* MnNb4Te8 (P42), (100) surface: ML-RPBE DFT-RPBE adsorption energy E$_{ads}$ of O -0.18 eV
* La$_{2}$IrSn(10-1) surface (P2$_{1}$/m): an ML model of the study of adsorption in HSE06 (starting from r²SCAN's structures) HSE06 adsorption energy of S -2.77 eV
* YIrAu$_{6}$(001) surface (P4/mmm): ML-RPBE DFT-RPBE adsorption energy E$_{ads}$ of C 3.94 eV
* SrHf5N7 (Cmcm), (010) surface: an ML model of the study of adsorption in HSE06 (starting from r²SCAN's structures) HSE06 adsorption energy of F -2.65 eV
* Ti$_{3}$Ni$_{2}$Ru(001) surface (P4/mmm): ML-DFT-r2SCAN adsorption energy of COOH calculated with the r²SCAN functional -2.76 eV
* Y2MnRe2 (P4/mbm), (1 1 0) surface plane: ML-DFT-r2SCAN E$_{ads}$(H) from r2SCAN -1.04 eV
* ordered Cu$_{3}$Ge$_{0.5}$Si$_{0.5}$(001) surface (P4/mmm): an ML model of the study of adsorption in HSE06+D4 (starting from r²SCAN's structures) oxygen adsorption energy E$_{ads}$ at the HSE06-D4 level 0.48 eV
* Hf$_{3}$Ta$_{6}$ZnRu$_{2}$W(001) surface (P1): an ML model of the study of adsorption in HSE06 (starting from r²SCAN's structures) HSE06 adsorption energy of H -1.13 eV
* CoAl(0001) surface (P6/mmm): ML-RPBE DFT-RPBE adsorption energy E$_{ads}$ of O -0.84 eV
* YMo4Sn2 (Pnnm), (101) surface: an ML model of the study of adsorption in HSE06 (starting from r²SCAN's structures) HSE06 adsorption energy of H -1.12 eV
* BaMoRuP2 (I-4m2), (100) surface: an ML model of the study of adsorption in HSE06 (starting from r²SCAN's structures) HSE06 adsorption energy of Cl -2.21 eV
* NaZnGe (P4/mmm), (001) surface: ML-RPBE DFT-RPBE adsorption energy E$_{ads}$ of O 0.25 eV